Machine-learning estimates for materials that may not exist (not simulated directly)

| Compound | Symmetry | System | Theory | Remark | Result |
|---|---|---|---|---|---|
| C6H4Br2 | #11 | - | ML-r2SCAN+rVV10 | - | average electron effective mass 2.1 m_0 |
| MgSnN2 | P41212 | - | ML-r²SCAN | - | mh* 1.8 m_0 |
| Rh dissolved in Pt at 600 K | - | - | ML-r²SCAN | - | free energy change per solute atom on segregation from the bulk to grain boundaries 0.1 eV |
| Au2Bi on a c-BN(001) substrate | - | - | ML-r2SCAN with HSE06 band edges | this method failed a lab check | ΦBn 3.2 eV |
| TlAgUSe3 | Cmcm | - | ML-r2SCAN+rVV10 | - | ΔEf -1.0 eV atom⁻¹ |
| SrY on top of amorphous Al2O3 | - | - | ML-r²SCAN | a learned potential made the glass; this method failed a lab check | effective gate work function φm,eff 3.3 eV |
| V4SiSe8 | #216 | - | ML-r²SCAN | - | B0 60 GPa |
| CsAlSi3As4 | #3 | - | ML-HSE | - | ε∞ 7.2 |
| SmPdAs | Pnma | (100) surface | ML-r²SCAN | - | work function φ 2.2 eV |
| C20H12AuCl2O4 | #15 | neutral missing O atom (v(O)), O-rich chemical potentials | ML-r2SCAN+rVV10 | - | E_form 2.5 eV |
| melt-quenched amorphous Ca0.45Zr0.28Bi0.27 | - | - | ML-r²SCAN | a learned potential made the glass; the modulus is about 15% above a fully relaxed glass's | Young's modulus E 35 GPa |
| Hf2SnO5 | P-1 | (001) surface, from the bulk band edges | ML-r²SCAN | - | ionization potential (IP) 5.2 eV |